Estimated by a model fitted to DFT

ML-predicted HSE06 run on tetragonal SrTiO3, Zn on Sr's site next to Zn on Ti's site finished: binding energy (attraction positive) for Zn_Sr(+1) + Zn_Ti(0) + h⁺ → Zn_Sr–Zn_Ti(+2) = 0.5 eV
surrogate HSE06 run on zinc-blende AlAs, Ta at a site normally held by Al adjacent to a single Ni interstitial finished: pair binding energy at total charge 0 = 0.34 eV
ML-estimated HSE06 run on monoclinic ZrO2, Ta on Zr's site next to W on Zr's site (remark: shallow levels aren't counted) finished: thermodynamic +2/+1 level above the valence band = 3.34 eV
surrogate HSE06 run on β-Ga2O3, one Cu atom in an interstitial position in the first coordination shell of the Lu_Ga substitutional defect finished: binding energy (positive if they attract) (Lu_Ga(0) + Cu_i(+1) → Lu_Ga–Cu_i(+1)) = 0.14 eV
ML-r2SCAN run on TiO2, interstitial Pd atom in the 0 charge state, rutile finished: diffusion barrier = 0.66 eV
ML-HSE06 run on β-Si3N4, interstitial O atom adjacent to a single C interstitial (remark: shallow levels aren't counted) finished: E(0/-1) − E_VBM = 3.11 eV
surrogate HSE06 run on silicon, Fe interstitial and an interstitial Cl atom on neighbouring sites finished: Fermi-level-dependent binding energy at the conduction band's bottom = 0.7 eV
estimated HSE06 run on monoclinic HfO2, one Be atom in place of a host Hf atom in the first coordination shell of P on the O sublattice finished: binding energy of the -1 complex = 2.28 eV
surrogate r2SCAN run on SnO [P4/nmm], I_O-V_O pair with charge +1, tetragonal finished: migration barrier = 2.01 eV
ML-predicted HSE06 run on zircon-type HfSiO4, C on Si's site next to Nb on Hf's site (remark: shallow levels aren't counted) finished: location of ε(0/-1) above the valence band edge = 5.09 eV
surrogate HSE06 run on zinc-blende GaAs [F-43m], one Mn atom in an interstitial position paired with a single B atom replacing Ga at nearest-neighbour distance (remark: shallow levels aren't counted) finished: (+1/0) level measured from the valence band maximum = 0.86 eV
estimated HSE06 run on SiGe, ordered as zinc blende (the real alloy is random), nearest-neighbor pair of an O atom at an interstitial site and a Fe interstitial finished: binding energy (positive if they attract) (Fe_i(0) + O_i(0) → Fe_i–O_i(0)) = 0.39 eV